Estimates, from a fitted model

# ML-estimated energy gap [eV]; ML-estimated volume per atom [Å³]; ML-estimated bulk modulus [GPa]
K0.05Cs0.95Pr2CuSe4 = 1.53, 29, 42.9
Rb2CaPtBr6 = 2.08, 33, 18.0
K0.25Rb0.75I = 5.68, 48, 11.5
LuH2NO5 = 4.61, 9.9, 55
Na2OsRu2O9 = 0.08, 12.1, 78
AgGaOSe = 1.90, 18.3, 58
Cu2CdGeS1.73Se2.27 = 1.63, 22, 69
H0.92Br0.08F = 7.15, 10.5, 11.5